Estimates for ideal, clean interfaces

ML-estimated r2SCAN+rVV10 gives P-62m TaN(10-11) on Fm-3m Ir(110) a work of separation of 4.28 J/m².

ML-estimated r2SCAN+rVV10 gives a face-centered cubic Al(111)/orthorhombic perovskite SrNbO3(010) junction a work of separation of 1.52 J/m².

ML-estimated r2SCAN+rVV10 predicts that a hexagonal Nb2AlC(10-10)/cubic HfRu(110) junction has a work of separation of 3.41 J/m².

ML-estimated r2SCAN+rVV10 gives an orthorhombic MoGe2(001)/cubic ScAuSn(110) junction (remark: this method failed a lab check: work of separation) a work of separation of 2.72 J/m².

ML-estimated r2SCAN+rVV10 gives a cubic PbS(110)/tetragonal AlGaAs2(100) [zincblende (110)] junction a work of separation of 1.16 J/m².

ML-estimated r2SCAN+rVV10 gives a hexagonal Ru(0001)/tetragonal Pt2Si(100) junction a work of separation of 4.12 J/m².

ML-estimated r2SCAN+rVV10 predicts that Ca(111) on ZnTiO3(0001) (ilmenite structure) (remark: this method failed a lab check: a work of adhesion's change between two substrates) has a work of separation of 2.2 J/m².

ML-estimated r2SCAN+rVV10 gives a CsCl-type ErMg(110)/orthorhombic CoB(001) junction a work of separation of 3.84 J/m².

ML-estimated r2SCAN+rVV10 predicts that an orthorhombic Ta5B6(010)/enargite-type Cu3PSe4(110) junction (remark: this method failed a lab check: work of separation) has a work of separation of 2.31 J/m².

ML-estimated r2SCAN+rVV10 predicts that an orthorhombic CoGe2(201)/tetragonal Ga2AsP(100) [zincblende (110)] junction (remark: this method failed a lab check: work of separation) has a work of separation of 1.31 J/m².

ML-estimated r2SCAN+rVV10 gives a cubic ZrN(100)/orthorhombic AuSn4(010) junction a work of separation of 1.4 J/m².

ML-estimated r2SCAN+rVV10 predicts that a monoclinic Pd7Se2(001)/cubic NaCl(100) junction (remark: this method failed a lab check: work of separation) has a work of separation of 0.54 J/m².

ML-estimated r2SCAN+rVV10 gives a cubic RuAl(111)/orthorhombic Ag5SbS4(110) junction (remark: this method failed a lab check: work of separation) a work of separation of 3.1 J/m².

ML-estimated r2SCAN+rVV10 gives Ni(001) on C(001) (diamond structure) (remark: this method failed its lab check) a work of separation of 3.68 J/m².

ML-estimated r2SCAN+rVV10 gives a hexagonal LaZn5(10-10)/orthorhombic Bi2GeO5(110) junction (remark: this method failed a lab check: work of separation) a work of separation of 2.35 J/m².

ML-estimated r2SCAN+rVV10 predicts that the AlN(10−10)–CuZn(110) interface (remark: this method failed its lab check) has a work of separation of 1.87 J/m².

ML-estimated r2SCAN+rVV10 gives Im-3m Cs(110) on P21/m HfSe3(10-1) (remark: this method failed a lab check: work of separation) a work of separation of 1.06 J/m².

ML-estimated r2SCAN+rVV10 gives Pm-3n Nb3Pt(110) on P6/mmm TiB2(10-12) a work of separation of 5.01 J/m².

ML-estimated r2SCAN+rVV10 predicts that the KBr(001)–Sb(0001) interface (remark: this method failed a lab check: a work of adhesion's change between two substrates) has a work of separation of 0.21 J/m².

ML-estimated r2SCAN+rVV10 predicts that R-3m CaCN2(01-12) on I-4 Cu2ZnSnS4(100) has a work of separation of 0.27 J/m².

ML-estimated r2SCAN+rVV10 predicts that a tetragonal TiSb2(101)/body-centered cubic Ta(110) junction has a work of separation of 3.5 J/m².

ML-estimated r2SCAN+rVV10 gives a monoclinic MoO2(10-1)/orthorhombic WTe2(001) junction a work of separation of 0.3 J/m².

ML-estimated r2SCAN+rVV10 predicts that a CuAu-I-type MnPt(001)/tetragonal BaSrTi2O6(110) [perovskite (100)] junction (remark: this method failed a lab check: work of separation) has a work of separation of 2.47 J/m².

ML-estimated r2SCAN+rVV10 predicts that a MgCu2-type ZrW2(100)/rhombohedral NaInS2(10-14) junction (remark: this method failed a lab check: work of separation) has a work of separation of 2.57 J/m².